Surrogate-model predictions

* interface between Sb(0001) and rhombohedral trifluoride-type AlF3(01−12): ML-r²SCAN+rVV10 (remark: this method failed a lab check: a work of adhesion's change between two substrates) work of separation 0.23 J/m²
* R-3m TlBiS2(10-14) on Fm-3m K2S(110): ML-r²SCAN+rVV10 work of separation 0.67 J/m²
* TaSb2(10-1) on top of tetragonal HfO2(001): ML-r²SCAN+rVV10 (remark: this method failed a lab check: work of separation) work of separation 0.4 J/m²
* Im-3m W(110) on P63/mmc Tm(0001): ML-r²SCAN+rVV10 work of separation 3.71 J/m²